These calculated values have been blurred a little, so none is exact.

The approximate r2SCAN data give the top of the highest hop in which the guest moves for Va_Ge-mediated Ga_Ge diffusion in rutile GeO2 (P4_2/mnm, No. 136, -5 charge state) (remark: The guest and the vacancy have formal charges of one sign, so they may repel, and be kept together only by the definition) as about 2.05 eV.
For Va_Si-mediated Se_Si diffusion in diamond-cubic Si (Fd-3m, No. 227, neutral, unpaired electrons: 2) (remark: If the spin changes on the way, to 0 unpaired electrons, the barrier in r2SCAN could be as low as 2.00 eV; If the spin changes on the way, to 0 unpaired electrons, the barrier in HSE06 could be as low as 2.01 eV), the top of the highest hop in which the guest moves at the approximate HSE06 level of theory is about 1.58 eV.
The table lists the approximate HSE06 top of the highest hop in which the guest moves for Va_O-mediated N_O diffusion in monoclinic HfO2 (P2_1/c, No. 14, -1 charge state) as about 3.5 eV.
The top of the highest hop in which the guest moves that approximate HSE06 assigns to Ga migration by the vacancy mechanism in ZnS (F-43m, zinc-blende, on Zn's site, paired with a vacancy of Zn, charge -1) is about 1.76 eV.
Evaluating the top of the highest hop in which the guest moves for Va_Mg-mediated Ca_Mg diffusion in rock-salt MgO (Fm-3m, No. 225, -2 charge state) with approximate HSE06 gives 1.93 eV.
The table lists the approximate r2SCAN top of the highest hop in which the guest moves for Va_O-mediated F_O diffusion in rhombohedral LaAlO3 (R-3c, No. 167, +1 charge state) (remark: At the highest saddle the closed shell isn't the lowest electronic state) as about 3.10 eV.
Note that the approximate r2SCAN top of the highest hop in which the guest moves for Va_Sn-mediated Al_Sn diffusion in rutile SnO2 (P4_2/mnm, No. 136, -5 charge state) (remark: The guest and the vacancy have formal charges of one sign, so they may repel, and be kept together only by the definition) is about 2.5 eV.
The table lists the approximate r2SCAN top of the highest hop in which the guest moves for Va_In-mediated Ga_In diffusion in bixbyite In2O3 (Ia-3, No. 206, -3 charge state) as 1.53 eV.
Using approximate HSE06, we find that the top of the highest hop in which the guest moves for Va_Al-mediated Be_Al diffusion in wurtzite AlN (P6_3mc, No. 186, -4 charge state) (remark: The guest and the vacancy have formal charges of one sign, so they may repel, and be kept together only by the definition) is about 1.3 eV.
Our approximate r2SCAN estimate of the top of the highest hop in which the guest moves for Va_C-mediated N_C diffusion in diamond-cubic C (Fd-3m, No. 227, -1 charge state, unpaired electrons: 2) (remark: If the spin changes on the way, to 0 unpaired electrons, the barrier in r2SCAN could be as low as 5.76 eV; If the spin changes on the way, to 0 unpaired electrons, the barrier in HSE06 could be as low as 6.05 eV, or lower if opposite spins part) is 5.49 eV.
Approximate HSE06 puts the top of the highest hop in which the guest moves for Va_F-mediated O_F diffusion in orthorhombic YF3 (Pnma, No. 62, neutral) at about 0.55 eV.
Using approximate r2SCAN, we find that the top of the highest hop in which the guest moves for Va_N-mediated C_N diffusion in wurtzite AlN (P6_3mc, No. 186, +2 charge state) is 2.0 eV.
Next is Va_Zr-mediated Sn_Zr diffusion in monoclinic ZrO2 (P2_1/c, No. 14, -4 charge state), where approximate HSE06 puts the top of the highest hop in which the guest moves at about 2.39 eV.
The top of the highest hop in which the guest moves that approximate r2SCAN assigns to Va_Ge-mediated Ti_Ge diffusion in rutile GeO2 (P4_2/mnm, No. 136, -4 charge state) is 3.63 eV.
The short answer is that the approximate r2SCAN top of the highest hop in which the guest moves for Cl migration by the vacancy mechanism in LiTaO3 (R3c, rhombohedral, on O's site, paired with a vacancy of O, charge +3) (remark: The guest and the vacancy have formal charges of one sign, so they may repel, and be kept together only by the definition) is 0.69 eV.
The approximate r2SCAN data give the top of the highest hop in which the guest moves for F migration by the vacancy mechanism in ZrO2 (P42/nmc, tetragonal, on O's site, paired with a vacancy of O, charge +1) (remark: At the highest saddle the closed shell isn't the lowest electronic state) as 1.57 eV.
For Va_Sn-mediated In_Sn diffusion in rutile SnO2 (P4_2/mnm, No. 136, -5 charge state) (remark: r2SCAN's barrier changed by -0.46 eV from the smaller supercell to the larger, so it may not be converged in the cell's size; The guest and the vacancy have formal charges of one sign, so they may repel, and be kept together only by the definition), the approximate HSE06 top of the highest hop in which the guest moves is 1.90 eV.
The top of the highest hop in which the guest moves that approximate r2SCAN assigns to Va_Al-mediated Sn_Al diffusion in wurtzite AlN (P6_3mc, No. 186, -2 charge state) is 1.43 eV.
